Estimates from a network trained on simulations for possibly hypothetical materials.

When Mo(110) bonded to W2B(101) (CuAl2 type) is calculated with ML-r²SCAN+rVV10 (remark: this method failed a lab check), the work of separation is 5.43 J/m².
We ran ML-r2SCAN on ReZnCu2 (space group Pmc21) and found that its energy of formation is 0.13 eV/atom.
We ran ML-r2SCAN on La1 N6 Sr2 Ti3(111) (space group Pmmn) and found that its work function is 2.42 eV.
We ran ML-r²SCAN+rVV10 on La3 Sb5 Ti1 (space group P63/mcm) and found that its predicted band gap is 0.00 eV.
When Fe2 Ge8 La1 V4 Zr3 (space group P1) is calculated with ML-r2SCAN, the predicted band gap is 0.00 eV.
We ran ML-r²SCAN with HSE06 band edges on a Ca-on-Sr antisite defect in B2 Ca1 O6 Sr2 (space group C2/m) (remark: further charges may be stable) and found that its transition level above valence band (+1/0) is 0.83 eV.
When CoAl on H-terminated diamond(111) is calculated with ML-r2SCAN, the interface energy is 1.07 J/m².
When the (010) surface of Fe3V2O8 (space group P-1) (from the bulk band edges) is calculated with ML-HSE06, the ionization energy is 5.92 eV.
We ran ML-r²SCAN with HSE06 band edges on RhBi/InAlAs2(110) (remark: this method failed a lab check) and found that its electron barrier is 0.63 eV.
When Ba3Bi2SeO9 (space group P-3c1) is calculated with ML-r2SCAN, the static permittivity is 42.0.
We ran ML-RPBE on Cr3 Ru2 V4(0001) (space group P-3m1) and found that its adsorption energy of H by RPBE is -0.68 eV.
We ran ML-HSE06 on the Mo self-interstitial in lanthanum dimolybdate (La2Mo2O9) (space group P-1) (remark: further charges may be stable) and found that its transition level above valence band (+1/0) is 3.68 eV.
We ran ML-HSE06 on LaMoSbO6 (space group P21/c) and found that its predicted band gap is 4.04 eV.
We ran ML-r²SCAN+rVV10 on Ag2 Cd1 Sn1 Te4 (space group I-42m) (temperature: 300) and found that its mean lattice thermal conductivity with one isotope of each element at 300 K by the Boltzmann equation in r2SCAN is 0.98 W/(m K).
We ran ML-r²SCAN+rVV10 on Sn(100) on HfC(110) (rock salt structure) (remark: this method failed a lab check) and found that its work of separation is 2.75 J/m².
When a neutral Te vacancy in Sn1 Te4 Zn2 (space group I-4) (Te-rich) is calculated with ML-r²SCAN+rVV10, the defect formation energy is 1.63 eV.
When non-crystalline Y2O3-SiO2-Al2O3 (molar ratio 38.8:50.7:10.4) is calculated with ML-r²SCAN with HSE06's shift (remark: a learned potential made the glass; this method failed a lab check), the predicted Tauc gap is 6.08 eV.
We ran ML-r²SCAN+rVV10 with HSE06 band edges on the cubic La2O3(110)/rhombohedral ScCl3(0001) interface and found that its valence offset (film less substrate) is 3.23 eV.
When Ta(110) bonded to YF3(111) (β-YF3 type) is calculated with ML-r²SCAN+rVV10 with HSE06 band edges, the electron barrier is 3.50 eV.
We ran ML-r²SCAN+rVV10 on In3 Se6 Ta2 Te4 (space group Fmm2) and found that its energy of formation is -0.56 eV/atom.
When the (11-1) surface of W11MoO36 (space group P1) (from the bulk band edges) is calculated with ML-HSE06, the ionization energy is 9.35 eV.
We ran ML-r²SCAN with HSE06 band edges on ScB12/ZnO(0001) (remark: this method failed a lab check) and found that its electron barrier is -0.83 eV.
We ran ML-r2SCAN on non-crystalline HfO2-Y2O3-Nb2O5 (molar ratio 71:18.1:11) (remark: a learned potential made the glass) and found that its static dielectric constant is 20.3.
We ran ML-r²SCAN with HSE06 band edges on the O self-interstitial in scandium orthoarsenate (ScAsO4) (space group Cmcm) (growth conditions giving the lowest defect formation energy) (remark: further charges may be stable) and found that its formation energy with Fermi level in mid gap is 3.16 eV.